# Values estimated by a neural network for known or invented materials

CdBaTe₂ (P4̄m2), Co in an interstitial position, in the growth regime where the defect forms most readily by ML-r2SCAN+rVV10 with HSE06 band edges (remark: further charges may be stable) => formation energy with Fermi level in mid gap 1.53 eV
YWN₃ (C2/c), Mg substitutional on Y by an ML model of the study of a defect (r2SCAN, against HSE06's band edges) (remark: further charges may be stable) => defect's formation energy in mid-gap, under the growth that favours it 2.56 eV
InAlP₂ (P4̄m2), Ce substitutional on In by an ML model of the study of a defect (r2SCAN, against HSE06's band edges) (remark: further charges may be stable) => defect's formation energy in mid-gap, under the growth that favours it 2.43 eV
NaLi₃SiO₄ (I4₁/a), Al substitutional on Si, in the growth regime where the defect forms most readily by ML-r2SCAN with HSE06 band edges (remark: further charges may be stable) => formation energy with Fermi level in mid gap -0.19 eV
Cu2CdSiTe4 (I-4), interstitial H by an ML model of the study of a defect (r2SCAN, against HSE06's band edges) (remark: further charges may be stable) => defect's formation energy in mid-gap, under the growth that favours it 1.54 eV
MgTe₂O₅ (Pbcn), Bi substitutional on Te, in the growth regime where the defect forms most readily by ML-r2SCAN with HSE06 band edges (remark: further charges may be stable) => formation energy with Fermi level in mid gap 0.60 eV
K6HgSe4 (P63mc), O on Se's site by an ML model of the study of a defect (r2SCAN+rVV10, against HSE06's band edges) (remark: further charges may be stable) => defect's formation energy in mid-gap, under the growth that favours it 0.99 eV
BaSO₄ (barium sulphate) (Pnma), B in an interstitial position, in the growth regime where the defect forms most readily by ML-r2SCAN with HSE06 band edges (remark: further charges may be stable) => formation energy with Fermi level in mid gap 4.02 eV